Compound, Space group, Functional, Remark, Result
AuPdTi6, #210, ML-r²SCAN, -, intraband plasma frequency 2.1 eV
HfCa3Ge2O9(10-2) slab, #14, ML-r²SCAN, -, ionization potential (IP) 5.7 eV
amorphous Ge50As22Ti28, -, ML-r²SCAN, a learned potential made the glass, static dielectric constant 22
Ta4Sr5O15, #165, ML-HSE, -, formation enthalpy -3.1 eV atom⁻¹